W at the Sb position (WSb) in monoclinic Na$_{9}$InSb$_{2}$O$_{9}$ (Cm, monoclinic) was studied in ML-r2SCAN with HSE06 band edges (remark: further charges may be stable), where its trap level E$_{t}$ − E$_{v}$ (1+/0) equals 2.5 eV.

The (01$\bar{1}$8) facet of rhombohedral HfTi$_{4}$Fe$_{3}$ (R$\bar{3}$m, rhombohedral) was studied in ML-r2SCAN, where its electron work function equals 4.3 eV.

melt-quenched amorphous PbSiSe (atomic ratio Pb:Si:Se = 29:8:63) was studied in ML-r2SCAN+D3 (remark: a learned potential made the glass), where its energy of formation equals -0.4 eV/atom.

Within ML-r2SCAN, the (010) surface of SrSbF5 (Pbcm) (from the bulk band edges) is found to have a valence band maximum below the vacuum level of 7.4 eV.

the InP–In$_{0.25}$Al$_{0.375}$Ga$_{0.375}$As heterointerface (substrate: In$_{0.8125}$Al$_{0.1875}$As(001)) was studied in ML-HSE06 + SOC (remark: this method failed a lab check), where its hole barrier from the first layer into the second layer equals -0.3 eV.

the SiO$_{2}$–Ir$_{3}$Mn interface was studied in ML-r2SCAN (remark: a learned potential made the glass), where its work of separation with slabs frozen at the interface geometry equals 0.7 J m⁻².

melt-quenched amorphous Sr$_{18}$Y$_{14.6}$Hf$_{9.2}$O$_{58.2}$ was studied in ML-r2SCAN+rVV10 (remark: a learned potential made the glass), where its E equals 83 GPa.

Within ML-r2SCAN, the (121) facet of tetragonal Mn$_{4}$Sn (I4/m, tetragonal) is found to have an electron work function of 4.3 eV.

Within ML-r2SCAN+rVV10, the (103) facet of tetragonal BeWO$_{4}$ (I$\bar{4}$, tetragonal) is found to have a valence band maximum below the vacuum level of 8.7 eV.

Within ML-HSE06 + SOC, the Al$_{0.6875}$Ga$_{0.3125}$Sb–In$_{0.125}$Al$_{0.875}$As$_{0.125}$Sb$_{0.875}$ heterointerface (substrate: GaSb(001)) (remark: this method failed a lab check) is found to have an electron barrier from the first layer into the second layer of 0.0 eV.

Within ML-r2SCAN, amorphous Al39Y35Si16Sc10 oxide (remark: a learned potential made the glass) is found to have an energy of formation of -3.4 eV/atom.

Within ML-r2SCAN, the (112) facet of tetragonal AgGdF$_{4}$ (I4$_{1}$/amd, tetragonal) (from the bulk band edges) is found to have a valence band maximum below the vacuum level of 6.7 eV.